Estimated by a model fitted to DFT

Crystal	System	Functional	Hopping barrier for long-range diffusion [eV]
monoclinic ZrO2	Si in interstitial configuration with charge +2	estimated HSE06	2.67